formula & symmetry & method & remark & result \\
\hline
Pt₈PdTe₇ (001) surface & Cm, No. 8 & ML-RPBE & - & H adsorption energy (RPBE) 0.00 eV \\
NdSc₃Hg₄P & P4/nmm, No. 129 & ML-r²SCAN & 4f levels left out & estimated bandgap 0.00 eV \\
Hf(101̄1) covered by RbLuS₂(101̄4) & - & ML-r2SCAN+rVV10 & this method failed a lab check & W_sep 1.52 J m-2 \\
Hg₀.₆₈₇₅Zn₀.₃₁₂₅Te/CdTe interface (substrate: CdTe(001)) & - & ML-HSE06+SOC & this method failed a lab check & VBM of Hg₀.₆₈₇₅Zn₀.₃₁₂₅Te relative to CdTe 0.39 eV \\
crystalline Hf₃V/a-Al₂O₃ gate stack & - & ML-r²SCAN & a learned potential made the glass & unrelaxed W_sep 4.21 J m-2 \\
Zn2HfO4 & Pmn21 & ML-r²SCAN & - & shear modulus 58 GPa \\
RbGa₂YSe₂ & I4̄m2, No. 119 & ML-HSE06+D3 & - & estimated bandgap 0.00 eV \\
amorphous Al58B29Si13 oxide & - & ML-r²SCAN & a learned potential made the glass & static k value 6.26 \\